Task: estimate the ML-r2SCAN+rVV10 result for Mn2PdBi2 (space group P2/m).
Answer: absorption of a small sphere in water (400 to 700 nm) 16 μm²/μm³

Task: estimate the ML-r2SCAN result for La6Ga2Ni3GePd (space group P-6m2).
Answer: absorption of a small sphere in water (400 to 700 nm) 17 μm²/μm³

Task: estimate the ML-r2SCAN result for SrIrAl2 (space group R-3m).
Answer: absorption of a small sphere in water (400 to 700 nm) 28 μm²/μm³

Q: What does ML-r2SCAN give for Pt6Ga15LaCa2 (space group P6/mmm)?
A: The absorption of a small sphere in water (400 to 700 nm) is 14 μm²/μm³.

Q: What does ML-r2SCAN give for ScAuLa (space group P63/mmc)?
A: The absorption of a small sphere in water (400 to 700 nm) is 22 μm²/μm³.

Q: What does ML-r2SCAN give for IrTaCa (space group P4/nmm)?
A: The absorption of a small sphere in water (400 to 700 nm) is 15 μm²/μm³.

Task: estimate the ML-r2SCAN result for Ga3IrCa4 (space group Pmm2).
Answer: absorption of a small sphere in water (400 to 700 nm) 24 μm²/μm³

Task: estimate the ML-r2SCAN result for Ni4Cu12Sr11P9 (space group Pmn2_1).
Answer: absorption of a small sphere in water (400 to 700 nm) 18 μm²/μm³

Task: estimate the ML-r2SCAN result for Zr3TaB2C2 (space group Amm2).
Answer: absorption of a small sphere in water (400 to 700 nm) 13 μm²/μm³

Task: estimate the ML-r2SCAN result for InPtRuMn (space group F-43m).
Answer: absorption of a small sphere in water (400 to 700 nm) 13 μm²/μm³

Task: estimate the ML-r2SCAN result for Rh2IrLa3 (space group Cmmm).
Answer: absorption of a small sphere in water (400 to 700 nm) 14 μm²/μm³

Task: estimate the ML-r2SCAN result for Zn3Mo (space group Pm-3m).
Answer: absorption of a small sphere in water (400 to 700 nm) 9 μm²/μm³

Task: estimate the ML-r2SCAN result for Hf3CSn (space group Cmcm).
Answer: absorption of a small sphere in water (400 to 700 nm) 15 μm²/μm³

Task: estimate the ML-r2SCAN result for BaCoAl6 (space group P4/mmm).
Answer: absorption of a small sphere in water (400 to 700 nm) 13 μm²/μm³

Task: estimate the ML-r2SCAN result for Y2TiC2 (space group C2/c).
Answer: absorption of a small sphere in water (400 to 700 nm) 16 μm²/μm³

Task: estimate the ML-r2SCAN result for Ti4Rh7Ga6 (space group Im-3m).
Answer: absorption of a small sphere in water (400 to 700 nm) 11 μm²/μm³